{"formula": "Cr5Nb3Rh5V2", "sg": "Imma", "xc": "ML-r2SCAN", "spin polarisation at Fermi level [%]": 7}
{"formula": "amorphous Se51Sn24Sc14Ga11 oxide", "xc": "ML-r2SCAN with HSE06's shift", "remark": "a learned potential made the glass; this method failed a lab check", "refractive index at 633 nm": 1.899}
{"formula": "Br6FePt", "sg": "C2/c", "xc": "ML-r2SCAN+U+rVV10 shifted to the HSE06 gap", "refractive index at long wavelengths": 2.39}
{"formula": "Al6In5Ge", "sg": "Cmmm", "xc": "ML-r2SCAN", "reflectance (650 nm) [%]": 87.4}
{"formula": "CIn6Nb10", "sg": "P-31m", "xc": "ML-r2SCAN", "interband ε2 (1 eV)": 34.5}
{"formula": "Sr2Hf2MnCu2S8", "sg": "Pmma", "xc": "ML-HSE06", "predicted least direct gap [eV]": 1.64}
{"formula": "B4Hf3Tl2", "sg": "P-6m2", "xc": "ML-r2SCAN", "interband ε2 (2 eV)": 19.5}
{"formula": "CoCuGd", "sg": "Imma", "xc": "ML-r2SCAN+rVV10", "size of the spin polarisation at Fermi level [%]": 17.0}
{"formula": "HoNiO2", "sg": "Amm2", "xc": "ML-r2SCAN", "lowest plasma frequency [eV]": 0.23}
{"formula": "Ir6AsP2Se3", "sg": "C2/m", "xc": "ML-r2SCAN+rVV10", "elastic constant (C12) [GPa]": 121}
{"formula": "trigonal MgBr2(0001)/tetragonal CaWO4(101) stack", "xc": "ML-r2SCAN+rVV10", "shortest distance across [Å]": 3.02}
{"formula": "Ba2In12Mg3Y", "sg": "P321", "xc": "ML-r2SCAN", "wavelength (dip in reflectance) [nm]": 546}
{"formula": "Co7CuO16Si4", "sg": "Pc", "xc": "ML-r2SCAN+U", "largest atomic moment [μB]": 2.66}
{"formula": "calcium silicon nitride (CaSiN2)", "sg": "C2/c", "xc": "ML-r2SCAN + SOC", "r2SCAN gap with the coupling [eV]": 3.77}
{"formula": "Al9Ba5", "sg": "R-3m", "xc": "ML-r2SCAN", "width of hyperbolic range [eV]": 0.000}
{"formula": "GeO6Sb2", "sg": "C2/c", "xc": "ML-r2SCAN", "isochoric specific heat at 298 K [J/(g K)]": 0.408}